Estimates, from a fitted model

# ML-estimated lattice thermal conductivity [W/(m K)]; ML-estimated microhardness [GPa]
Cu$_{0.9}$Ag$_{0.1}$CrTe$_{2}$, 1.03 2.3
Y$_{4}$LaSbO$_{9}$ (#41), 2.23 7.4
Sb$_{0.15}$Bi$_{1.85}$Rh$_{3}$S$_{2}$, 1.51 3.3
Nb$_{0.86}$Co$_{0.94}$Rh$_{0.06}$Sb, 3.95 7.0
In$_{7}$Te$_{2}$Ni$_{2}$, 1.48 2.0
La$_{0.89}$Fe$_{4}$Sb$_{8.414}$O$_{3.606}$, 1.93 5.3
AlNiRu$_{2}$, 11.9 3.9
LiCu$_{2}$Al, 6.5 2.5